# Learned estimates of DFT results (not simulated directly)

At the ML-r²SCAN+rVV10 level, amorphous Sb2Te54Se44 (remark: a learned potential made the glass) shows a modulus of elasticity of 17.0 GPa.
According to ML-r2SCAN meta-GGA, amorphous Fe76Y24 oxide (remark: a learned potential made the glass) has a total dielectric constant (electronic + ionic) of 16.4.
At the ML-r²SCAN+rVV10 level, amorphous Ga14Ge86 (remark: a learned potential made the glass) shows a formation energy per atom (E_form) of 0.17 eV atom⁻¹.
At the ML-r2SCAN meta-GGA level, La6Au3Bi in P21/m shows a formation energy from the elements of -0.77 eV atom⁻¹.
At the ML-r²SCAN+U level, silver chromite (AgCrO2) in P2/c (T/K = 300) shows a κ_lat without phonon-isotope scattering of 44 W m-1 K-1.
At the ML-r²SCAN+rVV10 level, Pt(111) on a BaWO4(001) (scheelite structure) substrate (remark: this method failed a lab check) shows a separation work of 0.69 J/m2.
At the ML-r²SCAN+rVV10 with HSE06 band edges level, hexagonal Mo2GaC(0001) on top of cubic IrSb3(110) (remark: this method failed a lab check) shows a barrier height Φ_Bn of 0.73 eV.
According to ML-r2SCAN meta-GGA, LiRh5In4 in C2/m has a formation energy from the elements of -0.49 eV atom⁻¹.
At the ML-HSE06 hybrid DFT level, Na2(Si2H2S4)(Si2S4) in P21/c shows an estimated bandgap of 4.32 eV.
According to ML-r²SCAN+rVV10 with HSE06 band edges, cubic Cu3Au(111) on top of orthorhombic Ca2GeO4(010) (remark: this method failed a lab check) has a barrier height Φ_Bn of 1.77 eV.
At the ML-r2SCAN meta-GGA level, the (041) surface of YNiPt2 in Cmcm shows an electron work function of 3.98 eV.
At the ML-r2SCAN meta-GGA level, ordered CaSi0.25Ge0.75S3 in P21 shows an ε_elec from r2SCAN of 5.18.
According to ML-r2SCAN meta-GGA, Ba3RhPd in P21/m has a plasma frequency ω_p of 2.04 eV.
At the ML-r2SCAN meta-GGA level, La3Au2Cu2Ge2Si2 in Immm shows an incompressibility of 97 GPa.
At the ML-r²SCAN+rVV10 with HSE06 band edges level, Au(111) on a ThO2(111) (fluorite structure) substrate shows a barrier height Φ_Bn of 3.35 eV.
According to ML-r²SCAN+rVV10 with HSE06 band edges, Mo(110) on a SnO(001) (litharge structure) substrate has a barrier height Φ_Bn of -0.12 eV.
At the ML-r²SCAN+U and HSE06 level, Sr5Gd8Mn4O21 in I4/m shows an ε_s of 22.1.
At the ML-r²SCAN+rVV10 level, Ba9In14SnTe4O28 in P-1 shows an incompressibility of 82 GPa.
At the ML-r2SCAN meta-GGA level, Y2HfN2Se2 in Cm shows a m_h* of 0.63 m₀.
At the ML-r²SCAN+U level, Sc3O2(BO3) in P21/m shows a m_h* of 4.0 m₀.
At the ML-HSE06 with spin–orbit coupling level, In0.6875Al0.3125P/ZnS on GaAs(001) (remark: this method failed a lab check) shows a VBO (first layer − the second layer) of 0.78 eV.
At the ML-r2SCAN meta-GGA level, CeCoB4 in Cmmm shows a modulus of rigidity of 174 GPa.
At the ML-r2SCAN meta-GGA level, TiCrIr2B2 in P-62m shows a plasma frequency ω_p of 2.48 eV.
According to ML-r2SCAN meta-GGA, BaNa3In3 in Pmmn has a plasma frequency ω_p of 2.45 eV.